Machine-learning estimates, not calculations

compound & theory & remark & result \\
\hline
NiF$_2$ (100) [P4$_2$/mnm] with a PbSe (100) [Fm-3m] overlayer & ML-r2SCAN+rVV10 & - & work per unit area to separate the interface into two free surfaces 0.42 J m⁻² \\
NaBr (100) [Fm-3m] with a Th (100) [Fm-3m] overlayer & ML-r2SCAN+rVV10 & this method failed a lab check: work of separation & work per unit area to separate the interface into two free surfaces 0.33 J m⁻² \\
Sn (100) [I4$_1$/amd] with a Cu$_3$Au (100) [Pm-3m] overlayer & ML-r2SCAN+rVV10 & - & work per unit area to separate the interface into two free surfaces 2.22 J m⁻² \\
Pb(111) on GeO2(100) (rutile structure) & ML-r2SCAN+rVV10 & this method failed a lab check: a work of adhesion's change between two substrates & reversible work per unit area to separate the interface into two free surfaces 0.47 J m⁻² \\
Si$_2$CN$_4$ (100) [Aea2] with a NdSb (100) [Fm-3m] overlayer & ML-r2SCAN+rVV10 & this method failed a lab check: work of separation & work per unit area to separate the interface into two free surfaces 1.19 J m⁻² \\
BaTiSi$_3$O$_9$ (0001) [P-6c2] with a NiSb (0001) [P6$_3$/mmc] overlayer & ML-r2SCAN+rVV10 & this method failed a lab check: work of separation & work per unit area to separate the interface into two free surfaces 1.48 J m⁻² \\
GaN (10-10) [P6$_3$mc] with a Te$_2$O$_5$ (001) [P2$_1$] overlayer & ML-r2SCAN+rVV10 & - & work per unit area to separate the interface into two free surfaces 1.32 J m⁻² \\
Ca$_3$PN (100) [Pm-3m] with a NbN (100) [Fm-3m] overlayer & ML-r2SCAN+rVV10 & this method failed a lab check: work of separation & work per unit area to separate the interface into two free surfaces 1.38 J m⁻² \\
La$_2$O$_2$Te (101) [I4/mmm] with an YSi (001) [Cmcm] overlayer & ML-r2SCAN+rVV10 & this method failed a lab check: work of separation & work per unit area to separate the interface into two free surfaces 1 J m⁻² \\
Gd$_2$BiO$_2$ (001) [I4/mmm] with a Hf$_5$Te$_4$ (100) [I4/m] overlayer & ML-r2SCAN+rVV10 & - & work per unit area to separate the interface into two free surfaces 1.5 J m⁻² \\
Cu$_2$HgGeS$_4$ (103) [I-42m] with a TaO$_2$ (100) [P4$_2$/mnm] overlayer & ML-r2SCAN+rVV10 & this method failed a lab check: work of separation & work per unit area to separate the interface into two free surfaces 0.92 J m⁻² \\
Ag$_3$Sn (001) [Pmmn] with a ThNi$_2$ (10-11) [P6/mmm] overlayer & ML-r2SCAN+rVV10 & - & work per unit area to separate the interface into two free surfaces 2.12 J m⁻² \\
NaF (100) [Fm-3m] with an YZn (100) [Pm-3m] overlayer & ML-r2SCAN+rVV10 & this method failed a lab check: work of separation & work per unit area to separate the interface into two free surfaces 0.45 J m⁻² \\
ZnSe (110) [F-43m] with a TiNiSn (110) [F-43m] overlayer & ML-r2SCAN+rVV10 & - & work per unit area to separate the interface into two free surfaces 1.98 J m⁻² \\
La$_2$BiO$_2$ (103) [I4/mmm] with a Co (111) [Fm-3m] overlayer & ML-r2SCAN+rVV10 & - & work per unit area to separate the interface into two free surfaces 1.74 J m⁻² \\
Ba$_3$Nb$_2$O$_8$ (0001) [R-3m] with a 4H SiC (10-10) overlayer & ML-r2SCAN+rVV10 & - & work per unit area to separate the interface into two free surfaces 1.08 J m⁻² \\
Zn(0001) on TiSi-ended Ti5Si3(10−11) (Mn5Si3 structure) & ML-r2SCAN+rVV10 & this method has passed no lab check, and failed one on pairs that react & reversible work per unit area to separate the interface into two free surfaces 2.43 J m⁻² \\
Cu$_{15}$Si$_4$ (100) [I-43d] with a Ru (0001) [P6$_3$/mmc] overlayer & ML-r2SCAN+rVV10 & - & work per unit area to separate the interface into two free surfaces 3.85 J m⁻² \\
I4/mmm Rb2HgO2(101) on P-3m1 Sm2O2S(01-11) & ML-r2SCAN+rVV10 & - & work per unit area to separate the interface into two free surfaces 0.74 J m⁻² \\
CoAl (111) [Pm-3m] with a Mo$_2$C (101) [Pbcn] overlayer & ML-r2SCAN+rVV10 & - & work per unit area to separate the interface into two free surfaces 5.14 J m⁻² \\
CuBS$_2$ (101) [I-42d] with a Rb$_2$PtC$_2$ (10-10) [P-3m1] overlayer & ML-r2SCAN+rVV10 & - & work per unit area to separate the interface into two free surfaces 0.61 J m⁻² \\
MnAl (001) [P4/mmm] with an IrO$_2$ (110) [P4$_2$/mnm] overlayer & ML-r2SCAN+rVV10 & - & work per unit area to separate the interface into two free surfaces 4.34 J m⁻² \\
CaF$_2$ (111) [Fm-3m] with a LuN (100) [Fm-3m] overlayer & ML-r2SCAN+rVV10 & - & work per unit area to separate the interface into two free surfaces 0.92 J m⁻² \\
MnPt (110) [P4/mmm] with a LaH$_2$ (110) [Fm-3m] overlayer & ML-r2SCAN+rVV10 & - & work per unit area to separate the interface into two free surfaces 2.15 J m⁻² \\
Ge (100) [Fd-3m] with a MoS$_2$ (0001) [R3m] overlayer & ML-r2SCAN+rVV10 & - & work per unit area to separate the interface into two free surfaces 0.44 J m⁻² \\
AlSb (111)A [F-43m] with a LaNi$_2$ (111) [Fd-3m] overlayer & ML-r2SCAN+rVV10 & this method failed a lab check: work of separation & work per unit area to separate the interface into two free surfaces 2.09 J m⁻² \\
BiInO$_3$ (100) [Pna2$_1$] with a MoS$_2$ (0001) [R3m] overlayer & ML-r2SCAN+rVV10 & - & work per unit area to separate the interface into two free surfaces 0.37 J m⁻² \\
I-4 Zr3Te(110) on P-3m1 Cs2PtC2(10-10) & ML-r2SCAN+rVV10 & this method failed a lab check: work of separation & work per unit area to separate the interface into two free surfaces 0.51 J m⁻² \\
Nb$_5$Ge$_3$ (110) [I4/mcm] with a NbB (010) [Cmcm] overlayer & ML-r2SCAN+rVV10 & - & work per unit area to separate the interface into two free surfaces 4.4 J m⁻² \\
Sb(0001) on PdSi(111) (MnP structure) & ML-r2SCAN+rVV10 & this method has passed no lab check, and failed one on pairs that react & reversible work per unit area to separate the interface into two free surfaces 0.99 J m⁻² \\
KSmS$_2$ (0001) [R-3m] with a WS$_2$ (0001) [P6$_3$/mmc] overlayer & ML-r2SCAN+rVV10 & - & work per unit area to separate the interface into two free surfaces 0.23 J m⁻² \\
VFeSb (110) [F-43m] with a Nb (110) [Im-3m] overlayer & ML-r2SCAN+rVV10 & this method failed a lab check: work of separation & work per unit area to separate the interface into two free surfaces 3.89 J m⁻² \\